Learned estimates of DFT results for real and hypothetical materials (not simulated directly):

ML-r2SCAN+rVV10 run on amorphous Zn₀.₄Ta₀.₃₁Hf₀.₂₉Ox (remark: a learned potential made the glass) finished: mass density ρ_m = 7.83 g/cm3
ML-r2SCAN+rVV10 run on amorphous Sn₀.₆₅Si₀.₂₈Al₀.₀₇Ox (remark: a learned potential made the glass) finished: mass density ρ_m = 5.10 g/cm3
ML-r2SCAN+rVV10 run on amorphous Pb30Nb26Ta24Ge20 oxide (remark: a learned potential made the glass) finished: mass density ρ_m = 6.32 g/cm3
ML-r2SCAN+rVV10 run on amorphous indium zinc tin oxide (In₀.₄₄Zn₀.₃₆Sn₀.₂O₁.₄₂) (remark: a learned potential made the glass) finished: mass density ρ_m = 6.48 g/cm3
ML-r2SCAN+rVV10 run on amorphous In46Zn21P17Sn16 oxide (remark: a learned potential made the glass) finished: mass density ρ_m = 5.86 g/cm3
ML-r2SCAN run on nickel-bismuth glass (75 at.% Ni and 25 at.% Bi) (remark: a learned potential made the glass) finished: mass density ρ_m = 10.27 g/cm3
ML-r2SCAN+rVV10 run on amorphous Sn₀.₆₆In₀.₂₆Ca₀.₀₈Ox (remark: a learned potential made the glass) finished: mass density ρ_m = 6.42 g/cm3
ML-r2SCAN+rVV10 run on amorphous W-Hf-Zr-O-N (cation ratio W:Hf:Zr = 83:13:4, N/(N+O) = 0.18) (remark: a learned potential made the glass) finished: mass density ρ_m = 6.63 g/cm3
ML-r2SCAN+rVV10 run on amorphous Ta₀.₇₂Si₀.₁₅Al₀.₁₃Ox (remark: a learned potential made the glass) finished: mass density ρ_m = 6.29 g/cm3
ML-r2SCAN+rVV10 run on amorphous Ge–Te–S (27 at.% Ge, 30 at.% Te and 43 at.% S) (remark: a learned potential made the glass) finished: mass density ρ_m = 3.87 g/cm3
ML-r2SCAN+rVV10 run on amorphous Ge₀.₅Zr₀.₂₁Al₀.₂₁In₀.₀₈Ox (remark: a learned potential made the glass) finished: mass density ρ_m = 4.52 g/cm3
ML-r2SCAN+rVV10 run on amorphous Si-Al-B-O-N (cation ratio Si:Al:B = 67:18:15, N/(N+O) = 0.54) (remark: a learned potential made the glass) finished: mass density ρ_m = 2.73 g/cm3
ML-r2SCAN+rVV10 run on amorphous indium tin zinc oxide (In₀.₆₆Sn₀.₂₆Zn₀.₀₈O₁.₅₉) (remark: a learned potential made the glass) finished: mass density ρ_m = 6.74 g/cm3
ML-r2SCAN+rVV10 run on amorphous Si58Se31Te11 (remark: a learned potential made the glass) finished: mass density ρ_m = 3.37 g/cm3
ML-r2SCAN+rVV10 run on amorphous Hf₀.₇₅La₀.₁₉Zr₀.₀₆Ox (remark: a learned potential made the glass) finished: mass density ρ_m = 8.56 g/cm3
ML-r2SCAN run on Fe–Ta–Hf glass (63 at.% Fe, 19 at.% Ta and 18 at.% Hf) (remark: a learned potential made the glass) finished: mass density ρ_m = 11.64 g/cm3
ML-r2SCAN+rVV10 run on amorphous Zr₀.₇₁La₀.₁₅Y₀.₀₈Al₀.₀₆Ox (remark: a learned potential made the glass) finished: mass density ρ_m = 5.50 g/cm3
ML-r2SCAN+rVV10 run on amorphous As–Sb–Te–Se (23 at.% As, 20 at.% Sb, 13 at.% Te and 44 at.% Se) (remark: a learned potential made the glass) finished: mass density ρ_m = 5.04 g/cm3
ML-r2SCAN+rVV10 run on amorphous Y40Hf30Si30 oxynitride with 42% N (remark: a learned potential made the glass) finished: mass density ρ_m = 6.05 g/cm3
ML-r2SCAN+rVV10 run on amorphous B₀.₄₃Si₀.₃₂Y₀.₂₅Ox (remark: a learned potential made the glass) finished: mass density ρ_m = 3.08 g/cm3
ML-r2SCAN+rVV10 run on amorphous La51Ge49 oxynitride with 58% N (remark: a learned potential made the glass) finished: mass density ρ_m = 5.78 g/cm3
ML-r2SCAN+rVV10 run on amorphous PSnSiOx (P:Sn:Si = 76:12:12) (remark: a learned potential made the glass) finished: mass density ρ_m = 2.92 g/cm3
ML-r2SCAN+rVV10 run on amorphous Bi66S34 oxide (remark: a learned potential made the glass) finished: mass density ρ_m = 6.84 g/cm3
ML-r2SCAN+rVV10 run on amorphous Al64Si31Ca5 oxynitride with 34% N (remark: a learned potential made the glass) finished: mass density ρ_m = 2.99 g/cm3
ML-r2SCAN+rVV10 run on amorphous Zn81In8Ga8Si3 oxide (remark: a learned potential made the glass) finished: mass density ρ_m = 5.53 g/cm3
ML-r2SCAN+rVV10 run on amorphous Zr₀.₄₂Nb₀.₃₇Al₀.₂₁Ox (remark: a learned potential made the glass) finished: mass density ρ_m = 4.77 g/cm3
ML-r2SCAN+rVV10 run on amorphous Ge–Se–S (17 at.% Ge, 50 at.% Se and 33 at.% S) (remark: a learned potential made the glass) finished: mass density ρ_m = 3.48 g/cm3
ML-r2SCAN run on Hf–P glass (88 at.% Hf and 12 at.% P) (remark: a learned potential made the glass) finished: mass density ρ_m = 13.27 g/cm3
ML-r2SCAN+rVV10 run on amorphous Si51La39Ti10 oxide (remark: a learned potential made the glass) finished: mass density ρ_m = 4.30 g/cm3
ML-r2SCAN+rVV10 run on amorphous Si₀.₅₅Nb₀.₄₅Ox (remark: a learned potential made the glass) finished: mass density ρ_m = 3.09 g/cm3
ML-r2SCAN+rVV10 run on amorphous Si78Al12K10 oxide (remark: a learned potential made the glass) finished: mass density ρ_m = 2.25 g/cm3
ML-r2SCAN+rVV10 run on amorphous Al77Si16Ca7 oxide (remark: a learned potential made the glass) finished: mass density ρ_m = 2.99 g/cm3